* 1L tin monosulfide/copper(100) interface: ML-r2SCAN+rVV10 with HSE06 band edges (remark: this method failed a lab check) n-type Schottky barrier height 0.76 eV